# Estimates from a network trained on simulations for materials that may not exist

Q: What does ML-DFT (r2SCAN) give for orthorhombic Hf12Al2AsP3C6 in Pmm2?
A: The θ_Debye is 437 K.

Task: estimate the ML-DFT (r2SCAN) result for tetragonal Ca3CoNi6Ir in I4/mmm.
Answer: θ_Debye 341 K

Q: What does ML-DFT (r2SCAN) give for MgTl3Sb5S4 in Immm?
A: The θ_Debye is 177 K.

Task: estimate the ML-DFT (r2SCAN) result for rhombohedral La2Ru3Ir in R-3m.
Answer: θ_Debye 184 K

Task: estimate the ML-DFT (r2SCAN) result for tetragonal K5Nb2O9(O2) in I41.
Answer: θ_Debye 294 K

Q: What does ML-DFT (r2SCAN) give for HfRhFeAl in P4mm?
A: The θ_Debye is 448 K.

Q: What does ML-DFT (r2SCAN) give for monoclinic B2Ti3O9 in P21?
A: The θ_Debye is 675 K.

Q: What does ML-DFT (r2SCAN) give for tetragonal Lu3Fe2Ag in P4/mmm?
A: The θ_Debye is 213 K.